Estimated by a model fitted to DFT

Within ML-predicted r2SCAN+rVV10, hexagonal Ta2AlC(0001)/6H SiC(0001)B (remark: this method failed a lab check: work of separation) is found to have an ideal work of separation of 5.6 J m-2.

orthorhombic Cr3C2(001)/body-centered tetragonal In(101) was studied in ML-predicted r2SCAN+rVV10, where its ideal work of separation equals 2.6 J m-2.

Within ML-predicted r2SCAN+rVV10, L12 VRh3(110)/rutile CoF2(100) (remark: this method failed a lab check: work of separation) is found to have an ideal work of separation of 1.7 J m-2.

Within ML-predicted r2SCAN+rVV10, a film of NiAl(110) on V-terminated cubic perovskite-type SrVO3(001) (remark: this method has passed no lab check, and failed one on pairs that react) is found to have an ideal work of separation of 1.5 J m-2.